Estimates for ideal, clean interfaces

[ML-estimated r2SCAN+rVV10] dicalcium aluminate (110) (Ima2)/potassium fluoride (100) (Fm-3m) stack: work of separation = 0.86 J m⁻²
[ML-estimated r2SCAN+rVV10] HfMo2(100) (Fd-3m)/niobium arsenide (001) (I41md) stack: work of separation = 4.74 J m⁻²